Surrogate-model predictions for possibly hypothetical materials

HfTaOx glass (Hf:Ta = 84:16); ML-r2SCAN with HSE06's shift (remark: a learned potential made the glass; this method failed a lab check); predicted E_g (Tauc): 5.04 eV
amorphous Ti41Al34Co20Ta5 oxide; ML-r2SCAN with HSE06's shift (remark: a learned potential made the glass; this method failed a lab check); predicted E_g (Tauc): 4.12 eV
B0.44Al0.4Si0.16Ox glass; ML-r2SCAN with HSE06's shift (remark: a learned potential made the glass; this method failed a lab check); predicted E_g (Tauc): 6.89 eV
As–Sb–Se glass (14 at.% As, 29 at.% Sb and 57 at.% Se); ML-r2SCAN with HSE06's shift (remark: a learned potential made the glass; this method failed a lab check); predicted E_g (Tauc): 1.36 eV
Zr0.64Mg0.36Ox glass; ML-r2SCAN with HSE06's shift (remark: a learned potential made the glass; this method failed a lab check); predicted E_g (Tauc): 5.27 eV
Hf-Zr-Al-O-N glass (cation ratio Hf:Zr:Al = 57:29:14, N/(N+O) = 0.23); ML-r2SCAN with HSE06's shift (remark: a learned potential made the glass; this method failed a lab check); predicted E_g (Tauc): 3.77 eV
Hf0.68Al0.2Sc0.12Ox glass; ML-r2SCAN with HSE06's shift (remark: a learned potential made the glass; this method failed a lab check); predicted E_g (Tauc): 5.56 eV
yttrium aluminum oxide glass (Al/(Y+Al) = 0.11); ML-r2SCAN with HSE06's shift (remark: a learned potential made the glass; this method failed a lab check); predicted E_g (Tauc): 5.29 eV
PScOx glass (P:Sc = 96:4); ML-r2SCAN with HSE06's shift (remark: a learned potential made the glass; this method failed a lab check); predicted E_g (Tauc): 7.01 eV
Ge–Te glass (54 at.% Ge and 46 at.% Te); ML-r2SCAN with HSE06's shift (remark: a learned potential made the glass; this method failed a lab check); predicted E_g (Tauc): 0.34 eV
Si-B-Mg-O-N glass (cation ratio Si:B:Mg = 86:8:6, N/(N+O) = 0.36); ML-r2SCAN with HSE06's shift (remark: a learned potential made the glass; this method failed a lab check); predicted E_g (Tauc): 5.37 eV
Zr0.38Hf0.35Ti0.2La0.07Ox glass; ML-r2SCAN with HSE06's shift (remark: a learned potential made the glass; this method failed a lab check); predicted E_g (Tauc): 4.44 eV